formula  space group  functional  ρ(300 K) [μΩ-cm]
MgNiIr  P4_322  ML-r2SCAN  28